Machine-learning estimates, not calculations

| compound | space group | case | functional | result |
|---|---|---|---|---|
| 4H-carborundum | - | Ag$_{Si}$–F$_{Si}$ center | estimated HSE06 | pair binding energy (Ag$_{Si}$[−] + F$_{Si}$[+] → (Ag$_{Si}$-F$_{Si}$)[0], isolated defects minus complex) 2.23 eV |
| baddeleyite-type hafnium(IV) oxide | - | Sc$_{Hf}$–Si$_{Hf}$ center | ML-estimated HSE06 | pair binding energy (Sc$_{Hf}$[0] + Si$_{Hf}$[+] → (Sc$_{Hf}$-Si$_{Hf}$)[+], isolated defects minus complex) 0.48 eV |
| wurtzite GaN | P63mc | Mo on Ga's site next to interstitial N | estimated HSE06 | pair binding energy (Mo$_{Ga}$[2+] + N$_{i}$[+] → (Mo$_{Ga}$-N$_{i}$)[3+], isolated defects minus complex) -0.39 eV |
| m-zirconium(IV) oxide | - | C$_{Zr}$–Li$_{i}$ center | ML-predicted HSE06 | pair binding energy (C$_{Zr}$[0] + Li$_{i}$[+] → (C$_{Zr}$-Li$_{i}$)[+], isolated defects minus complex) 1.19 eV |